Output of a DFT surrogate (not calculations)

According to ML-DFT (r2SCAN), Cu2AgNi3 (P4/mmm) has an α_s (opaque sample) of 30.8 %. At the ML-DFT (r2SCAN) level, HgLa2Ag3 (P4/mmm) shows an α_s (opaque sample) of 37.9 %. According to ML-DFT (r2SCAN), ScCo₃B₈ (P6/mmm, No. 191) has an α_s (opaque sample) of 47.1 %. According to ML-r2SCAN+rVV10, Sn₄V₃Se (C2/m, No. 12) has an α_s (opaque sample) of 46.4 %. At the ML-DFT (r2SCAN) level, MoMn2GeN (Pna21) shows an α_s (opaque sample) of 43.1 %. At the ML-DFT (r2SCAN) level, Ba₅MgGa₂ (I4/mcm, No. 140) shows an α_s (opaque sample) of 44.2 %. According to ML-DFT (r2SCAN), La₂Mg₃Ga₁₈Hg₂Ge₃ (C2, No. 5) has an α_s (opaque sample) of 24.3 %. At the ML-DFT (r2SCAN) level, NiPdSe₃ (Pm, No. 6) shows an α_s (opaque sample) of 42.5 %. At the ML-DFT (r2SCAN) level, HoOsZn₃ (I4mm, No. 107) shows an α_s (opaque sample) of 39.4 %. At the ML-DFT (r2SCAN) level, Zr₂NiB₁₀ (Pbam, No. 55) shows an α_s (opaque sample) of 48.5 %. According to ML-DFT (r2SCAN), Y₁₀Mg₂Al₁₁Au₂₁ (P1, No. 1) has an α_s (opaque sample) of 38.3 %. At the ML-DFT (r2SCAN) level, Y₂Hf₃Ga₃Cu₄Ag₁₀ (P6̄m2, No. 187) shows an α_s (opaque sample) of 37.8 %.